Predictions of a model fitted to DFT for real and hypothetical materials:

- zirconium nitride iodide (#59): ML-r2SCAN and r2SCAN+rVV10 sub-bandgap reflectance 0.176
- Cr2Mn2MgSr5O15 (#4): ML-HSE sub-bandgap reflectance 0.142
- AuAsS4 (#2): ML-HSE sub-bandgap reflectance 0.161
- In2CdCu2Se5 (#1): ML-r2SCAN and r2SCAN+rVV10 sub-bandgap reflectance 0.273